To the reader: each result here is what a machine-learned model estimates the named functional would give, not a calculation or measurement. Some random noise has been added.

Here the work of separation after relaxation for a film of Pt (111) on Ti-terminated Ti2AlC (0001) with a sheet density of 7.1e14 fluorine atoms per cm² at the interface (remark: not checked against measurements) is given by estimated r2SCAN as about 1.1 J m-2.
When CuAu (101)/Zr-terminated ZrB2 (0001) with boron at 3.8 atoms per nm² between film and substrate (remark: this method has passed no lab check, and failed one on pairs that react) is treated with estimated r²SCAN+rVV10, the work of separation after relaxation is about 4.2 J m-2.
For CuAu (101) in contact with TiSi (210) across an interface containing 4.8e14 nitrogen atoms per square centimetre (remark: this method has passed no lab check, and failed one on pairs that react), the estimated r²SCAN+rVV10 work of separation is 1.7 J m-2.
For the relaxed work of separation (cost per unit area of detaching the film, with the impurity on the more favourable face) of an overlayer of Na (110) on Si-terminated CoSi (111) with 1 ML of hydrogen at the buried interface (remark: not checked against measurements), estimated r2SCAN yields about 1.20 J m-2.
For the In (101)/Al-terminated Ta2AlC (0001) junction incorporating a sheet density of 2.0e14 phosphorus atoms per cm² (remark: this method has passed no lab check, and failed one on pairs that react), the relaxed adhesion energy (work per area to split the interface, minimized over which surface keeps the impurity) at the estimated r²SCAN+rVV10 level of theory is 1.2 J m-2.
In the case of Ca (111) deposited over a sheet density of 1.1e15 boron atoms per cm² on ScB2 (10-11) (remark: this method has passed no lab check, and failed one on pairs that react), the relaxed separation work (lower of the values for leaving the impurity on the film or on the substrate) from estimated r²SCAN+rVV10 is about 2.3 J m-2.
Result for In (101) in contact with NiSi (011) across an interface containing boron at a coverage of 0.55 ML (remark: not checked against measurements), estimated r2SCAN level, relaxed work of separation (impurity left on the energetically preferred surface): about 1.01 J m-2.
If estimated r2SCAN is used for Pt (001) in contact with IrO2 (100) across an interface containing chromium at 2/3 monolayer coverage (remark: not checked against measurements), the resulting interfacial work of separation is 2.8 J m-2.
For the relaxed separation work (lower of the values for leaving the impurity on the film or on the substrate) for the Pd (001)/baddeleyite-type ZrO2 (-111) boundary decorated with an amount of boron equivalent to 1 ML (remark: this method failed a lab check: a work of adhesion's change between two substrates), the estimated r²SCAN+rVV10 value is 1.6 J m-2.
For the impurity-modified work of separation of ZnAl2O4 (001) covered first with 6.2e14 atoms/cm² of titanium and then with Ni (111) (remark: this method failed a lab check: a work of adhesion's change between two substrates), estimated r²SCAN+rVV10 yields 2.4 J m-2.
For the Tl (0001)-on-β-gallia-type Ga2O3 (100) interface carrying 8.5e14 magnesium atoms per square centimetre (remark: not checked against measurements), the work of separation expected from estimated r2SCAN is 0.8 J m-2.
The estimated r²SCAN+rVV10 data give the work of separation after relaxation for Au (001) deposited over a sheet density of 3.0e14 boron atoms per cm² on Al-terminated Nb2AlC (0001) (remark: this method has passed no lab check, and failed one on pairs that react) as about 3.3 J m-2.
